Estimates, from a fitted model

Columns: ML-estimated thermal conductivity [W/m·K]; ML-estimated temperature of fusion [K]
CaCuAs2, 11.4, 1153
DyNi4Si [F-43m], 21.5, 1752
Tl3SbSe4, 0.360, 675
Cu0.8Ag0.2Cl, 0.460, 667
Na2YLuCl8, 1.16, 876
Sr2Fe0.67Mo1.33O6, 2.42, 1685
Li1.2Na0.8ZrMoO6, 2.33, 1399
Co2AsP2, 6.3, 1329
Cs2Ag2Se3, 0.374, 871
In0.97Al0.03, 61, 394
Pd4Ge1.8Al1.2, 12.9, 1245
HfRhSb, 9.6, 2031
Mg2Ge0.57Si0.43, 4.00, 1343
NaTlCl2, 0.67, 677
CaCu2Se2, 1.54, 1447
Pt0.3Ti0.7CoSb, 4.63, 1464
MoI6, 0.90, 509
Ho6HfIr6O23, 2.88, 1959
Zr(SnO2)2, 2.46, 1311
C0.87V0.15Zr0.85, 19.8, 3163
RbGaTe2, 1.16, 1012
RbPrZnS3 [Cmcm], 1.18, 1418
Sr2CeS4, 1.42, 1789
Si3NiAs4 [I-42m], 7.2, 1125